Task: estimate the ML-r²SCAN+rVV10 result for ZrS3(001) [P21/m] on top of ScPtSb(100) [F-43m] (remark: this method failed a lab check).
Answer: interfacial work of separation 0.9 J/m2

Q: What does ML-r²SCAN+rVV10 give for Ba2NF(0001) [R-3m] on top of YF3(010) [Pnma] (remark: this method failed a lab check)?
A: The interfacial work of separation is 0.8 J/m2.

Q: What does ML-r²SCAN+rVV10 give for Ti2O3(01-12) [R-3c] on top of VN(100) [Fm-3m] (remark: this method failed a lab check)?
A: The interfacial work of separation is 2.5 J/m2.

Task: estimate the ML-r²SCAN+rVV10 result for Mg2PN3(100) [Cmc21] on top of Li2CN2(100) [I4/mmm] (remark: this method failed a lab check).
Answer: interfacial work of separation 0.9 J/m2

Task: estimate the ML-r²SCAN+rVV10 result for Fe3Rh2Ge4(001) [Cmcm] on top of PrH2(110) [Fm-3m] (remark: this method failed a lab check).
Answer: interfacial work of separation 2.3 J/m2

Q: What does ML-r²SCAN+rVV10 give for ThIr5(0001) [P6/mmm] on top of LaAlO3(0001) [R-3c], fit 3 (remark: this method failed a lab check)?
A: The interfacial work of separation is 1.8 J/m2.

Q: What does ML-r²SCAN+rVV10 give for Al(100) [Fm-3m] on top of SnSe2(0001) [P-3m1] (remark: this method failed a lab check)?
A: The interfacial work of separation is 1.8 J/m2.

Q: What does ML-r²SCAN+rVV10 give for Ga2O3(0001) [R-3c] on top of Cs2HgO2(001) [I4/mmm] (remark: this method failed a lab check)?
A: The interfacial work of separation is 1.0 J/m2.

Task: estimate the ML-r²SCAN+rVV10 result for TiTc(100) [Pm-3m] on top of CoS2(100) [Pa-3] (remark: this method failed a lab check).
Answer: interfacial work of separation 4.1 J/m2

Q: What does ML-r²SCAN+rVV10 give for CuS2(100) [Pa-3] on top of RuP2(101) [Pnnm] (remark: this method failed a lab check)?
A: The interfacial work of separation is 1.6 J/m2.

Q: What does ML-r²SCAN+rVV10 give for Ru(10-11) [P63/mmc] on top of PrAlO3(10-11) [R-3c] (remark: this method failed a lab check)?
A: The interfacial work of separation is 1.3 J/m2.

Q: What does ML-r²SCAN+rVV10 give for Sr3P4(110) [Fdd2] on top of Tl2PtCl6(100) [Fm-3m], fit 3 (remark: this method failed a lab check)?
A: The interfacial work of separation is 0.6 J/m2.

Q: What does ML-r²SCAN+rVV10 give for Y3Ge4(001) [Cmcm] on top of BaTe3(100) [P-421m] (remark: this method failed a lab check)?
A: The interfacial work of separation is 1.5 J/m2.

Q: What does ML-r²SCAN+rVV10 give for Mg2GeO4(111) [Fd-3m] on top of CuInS2(101) [I-42d] (remark: this method failed a lab check)?
A: The interfacial work of separation is 1.7 J/m2.

Task: estimate the ML-r²SCAN+rVV10 result for ZnAl2Te4(100) [I-4] on top of WN(10-10) [P-6m2] (remark: this method failed a lab check).
Answer: interfacial work of separation 0.3 J/m2

Task: estimate the ML-r²SCAN+rVV10 result for Pnma CuSbS2(001) on P-3m1 La2O3(0001) (remark: this method failed a lab check).
Answer: interfacial work of separation 0.6 J/m2